Estimates, from a fitted model

Each compound, then its ML-estimated static permittivity
Ba₁.₉₂Nd₀.₀₄Ce₀.₀₃₆₈La₀.₀₀₃₂MgGe₂O₇ is 8.8
Cd₀.₂Mg₀.₈Te is 8.0
Al0.2B0.8N is 7.7
Na₂TiO₃ is 10.8
Er₂CuSe₂Te₂O₁₄ is 9.5
SbCl₃O is 5.7
Ba₃AlHS₄ is 12.2
ZrSe1.97O0.03 is 39.3
Cu₂SiO₄ is 7.6
Zn3SeO6 (R3) is 10.2
SrMnH₁₀Se₄O₁₉ is 6.9
Cs3NaSeO5 is 8.2
Nd2Fe2S2O3 is 19.6
H₇SeC₃SN₂O₄ is 4.98
Cd0.1Co0.9CO3 is 8.0
Bi₀.₂₉Y₀.₇₁AsO₄ (I4₁/amd) is 15.3